Approximate values: calculated results with some random noise added.

For the electron barrier from the lower sheet into the upper of a vertical WTe₂/HfSeS heterostructure of monolayers (remark: unreliable, as it has next to no gap), approximate r²SCAN+rVV10 with HSE06 band edges yields 1.39 eV.
Within the approximate r²SCAN+rVV10 with HSE06 band edges approximation, the electron barrier from the lower sheet into the upper for a vertical CdI₂/BiI₃ heterostructure of monolayers takes the value 0.9 eV.
For interstitial Cu at the InAs/GaSb(001) interface (1.33×10¹⁴/cm²), the segregation energy (from the interior of InAs) expected from approximate HSE06 hybrid DFT is -0.05 eV.
For reference, the approximate r²SCAN+rVV10 with HSE06 band edges conduction offset (film less substrate) for Sr₃GeO(010) with a BaSnF₆(101̄0) overlayer is about 0.7 eV.
